# Surrogate-model predictions for materials that may not exist (not first-principles results)

Formula  Space group  System  Method  r²SCAN adsorption energy of F [eV]
CaAl2Sn2  P-3m1  (10-11) surface plane  ML-r2SCAN meta-GGA  -1.91